1. rhombohedral RbTmS2(10-14) on cubic Xe(110): ML-r²SCAN+rVV10 (remark: this method failed a lab check) work per unit area to separate the interface into two free surfaces 0.18 J/m²
2. tetragonal Sr3Ti2O7(001) on tetragonal Co2B(110): ML-r²SCAN+rVV10 (remark: this method failed a lab check) work per unit area to separate the interface into two free surfaces 1.74 J/m²
3. amorphous Si80Mg14Y6 oxide: ML-HSE06 (remark: a learned potential made the glass) estimated bandgap with tail states 5.80 eV
4. SrMg2ScN3 [I4_132], temperature: 300: ML-r2SCAN mean κ_lat at 300 K with no phonon–isotope scattering (r2SCAN phonon BTE) 6.4 W m⁻¹ K⁻¹
5. AgYSe2 [P4_12_12], (112) surface: ML-r2SCAN surface energy per unit area 0.51 J/m²
6. GdAl(BO3)2 [Ibam], (120) surface, from the bulk band edges: ML-r2SCAN IP 7.35 eV
7. K2Sn(SH)6 [R-3]: ML-HSE06 estimated E_g 3.20 eV
8. rhombohedral RbHoSe2(0001) on A-type Nd2O3(0001): ML-r²SCAN+rVV10 (remark: this method failed a lab check) work per unit area to separate the interface into two free surfaces 0.18 J/m²
9. Pr7Zn42Si3Rh5Au14 [P4/mmm]: ML-r2SCAN ΔE_f -0.44 eV atom⁻¹
10. ScCrO2Cl2 [Pmm2]: ML-r²SCAN+U (remark: without LO-TO splitting) ω_max(Γ) 614 cm-1
11. Li2Cu2SeO6 [C2/m]: ML-r2SCAN (remark: without LO-TO splitting) ω_max(Γ) 679 cm-1
12. glassy C48Si52 (density 2.253 g/cm³): ML-r²SCAN+rVV10 (remark: a learned potential made the glass) Young's modulus 164 GPa
13. SnSb2Te [I2_13]: ML-r2SCAN estimated E_g 0.30 eV
14. ZnGeN2 [Pna21], (100) surface, from the bulk band edges: ML-HSE06 IP 6.81 eV
15. amorphous Sn76In16Zn8 oxide: ML-r²SCAN+rVV10 (remark: a learned potential made the glass) Young's modulus 124 GPa
16. Ra5Sb3F [I4/mcm], Ra vacancy diffusion, ion charge: 2, path: the easiest: ML-r²SCAN+rVV10 on a learned potential's paths diffusion energy barrier 0.73 eV
17. CaSiO3 (monocalcium silicate) [C2/c]: ML-r2SCAN ε_∞ 2.70
18. Cs2GeF6 [Immm]: ML-r2SCAN modulus of rigidity 6.6 GPa
19. KLi2PSe4 [P-42_1c]: ML-r²SCAN+rVV10 m_h 1.26 m₀
20. Ca2SnP2 [P2_1/c]: ML-r²SCAN+rVV10 m_e* 0.50 m₀
21. Mg3Nb2O8 [R-3m], (11-26) surface: an ML model of the study of adsorption in HSE06+D4 (starting from r²SCAN's structures) ΔE_H* (HSE06+D4) 0.62 eV
22. CdAu2TeS4 [I-42m]: ML-r2SCAN ΔE_f -0.05 eV atom⁻¹
23. SnTcO4 [I4_1md], 300 K: ML-r²SCAN+U isotopically pure lattice thermal conductivity 28.6 W m⁻¹ K⁻¹
24. 6H-SiC(000-1) contacted by Ni3B: ML-r2SCAN specific interface energy γ_i 1.49 J/m²